# Properties predicted by machine learning for materials that may not exist

With ML-r2SCAN+rVV10, we obtain for Fd-3m La2Zr2O7(110) on Pm-3m NdB6(111) (remark: this method failed a lab check) a work per unit area to separate the interface into two free surfaces of 0.94 J/m^2.
Calculations on cubic CdTe(100) on top of orthorhombic AlInN2(010) [wurtzite (10-10)] with ML-r2SCAN+rVV10 (remark: this method failed a lab check) yield a work per unit area to separate the interface into two free surfaces of 1.13 J/m^2.
With ML-r2SCAN+rVV10, we obtain for Pm-3m Ca3SnO(100) on I4/mcm Mo2B(211) (remark: this method failed a lab check) a work per unit area to separate the interface into two free surfaces of 2.02 J/m^2.
With ML-r2SCAN+rVV10, we obtain for P42/n Zr3Ge(110) on P6/mmm TaB2(0001) (remark: this method failed a lab check) a work per unit area to separate the interface into two free surfaces of 5.37 J/m^2.
With ML-r2SCAN+rVV10, we obtain for P-6m2 WC(10-10) on Pm-3m Po(100) (remark: this method failed a lab check) a work per unit area to separate the interface into two free surfaces of 1.46 J/m^2.
With ML-r2SCAN+rVV10, we obtain for cubic LaAlO3(110) on top of orthorhombic CaSc2O4(001) (remark: this method failed a lab check) a work per unit area to separate the interface into two free surfaces of 2.08 J/m^2.
With ML-r2SCAN+rVV10, we obtain for hexagonal TaSi2(0001) on top of rhombohedral GeTe(11-20) (remark: this method failed a lab check) a work per unit area to separate the interface into two free surfaces of 1.62 J/m^2.
With ML-r2SCAN+rVV10, we obtain for face-centered cubic Pd(111) on top of rhombohedral YI3(0001) (remark: this method failed a lab check) a work per unit area to separate the interface into two free surfaces of 0.71 J/m^2.